Rough figures, taken from calculations and perturbed at random

BN [F-43m], vacancy of B next to a vacancy of N by approximate HSE06 (remark: v_B(-3) may not be converged; v_N can rearrange into a lower defect) → E<sub>bind</sub> for V<sub>B</sub><sup>3-</sup> + V<sub>N</sub><sup>1+</sup> -> (V<sub>B</sub>–V<sub>N</sub>)<sup>2-</sup> (isolated defects minus complex) 3.99 eV
alpha-gallium(III) nitride, (F<sub>i</sub>–F<sub>i</sub>) defect complex by approximate HSE06 (remark: the host may rearrange around F_i–F_i(+2); a lower state of F_i–F_i(+2) may be missing; F_i can rearrange into a lower defect) → E<sub>bind</sub> for F<sub>i</sub><sup>1+</sup> + F<sub>i</sub><sup>1+</sup> -> (F<sub>i</sub>–F<sub>i</sub>)<sup>2+</sup> (isolated defects minus complex) 3.74 eV
zinc-blende gallium(III) phosphide, (Si<sub>Ga</sub>–Si<sub>Ga</sub>) defect complex by approximate HSE06 → E<sub>bind</sub> for Si<sub>Ga</sub><sup>1+</sup> + Si<sub>Ga</sub><sup>1+</sup> + e⁻ -> (Si<sub>Ga</sub>–Si<sub>Ga</sub>)<sup>1+</sup> (isolated defects minus complex) 0.89 eV
HfZrO4 [Pc], La on Zr's site next to Ti on Hf's site, an ordered alloy by approximate HSE06 → E<sub>bind</sub> for La<sub>Zr</sub><sup>1-</sup> + Ti<sub>Hf</sub><sup>0</sup> -> (La<sub>Zr</sub>–Ti<sub>Hf</sub>)<sup>1-</sup> (isolated defects minus complex) 0.53 eV
4H-carborundum, (Si<sub>C</sub>–Ti<sub>Si</sub>) defect complex by approximate HSE06 → E<sub>bind</sub> for p-type limit, E<sub>F</sub> = E<sub>v</sub> (isolated defects minus complex) 1.33 eV
tetragonal SrTiO3 [I4/mcm], F on O's site next to a vacancy of Sr by approximate HSE06 (remark: sensitive to the host's soft mode; the perfect host can distort, which the reference lacks; the host may rearrange around F_O–v_Sr(+2); a lower state of F_O–v_Sr(+2) may be missing; the host may rearrange around v_Sr(0)) → E<sub>bind</sub> for Fermi level at the host's own trapped hole's level (isolated defects minus complex) 0.5 eV
hafnon (hafnium orthosilicate), (F<sub>O</sub>–F<sub>O</sub>) defect complex by approximate HSE06 → E<sub>bind</sub> for F<sub>O</sub><sup>1+</sup> + F<sub>O</sub><sup>1+</sup> -> (F<sub>O</sub>–F<sub>O</sub>)<sup>2+</sup> (isolated defects minus complex) -0.5 eV
ferroelectric orthorhombic hafnium dioxide, (C<sub>O</sub>–C<sub>O</sub>) defect complex by approximate HSE06 (remark: a level of C_O–C_O may be missing) → E<sub>bind</sub> for neutral defects (isolated defects minus complex) 4.84 eV